{"formula": "triclinic C12H20Cl2N2OPt", "sg": "P-1, #2", "xc": "ML-r²SCAN+rVV10", "CBM effective mass [m_0]": 7.0}
{"formula": "Ba7MgBe8O16", "sg": "R-3c", "xc": "ML-r2SCAN", "CBM effective mass [m_0]": 0.80}
{"formula": "non-crystalline 55.1SnO2·26.1P2O5·18.8Ta2O5", "xc": "ML-r²SCAN+rVV10", "remark": "a learned potential made the glass", "mass density ρ_m [g/cm3]": 5.23}
{"formula": "amorphous Si68Mg32 oxide", "xc": "ML-r²SCAN with HSE06's shift", "remark": "a learned potential made the glass; this method failed a lab check", "predicted Tauc gap energy E_T [eV]": 6.25}
{"formula": "triclinic TeMo6P2Se9", "sg": "P-1, #2", "xc": "ML-r²SCAN+rVV10", "remark": "without LO-TO splitting", "highest optical phonon frequency at Γ [cm⁻¹]": 431}
{"formula": "orthorhombic Os6Pd2Ga(100) surface", "sg": "Immm, #71", "xc": "ML-r2SCAN", "surface energy [J/m2]": 2.21}
{"formula": "rhombohedral HfZr2Au2N2(0001) surface", "sg": "R-3m, #166", "xc": "ML-r2SCAN", "work function Φ [eV]": 3.99}
{"formula": "CaY4P2", "sg": "P42/mnm", "case": "Ca and Y on each other's sites, charge: 0", "xc": "ML-r2SCAN", "site-exchange energy for two neighboring atoms [eV]": 0.23}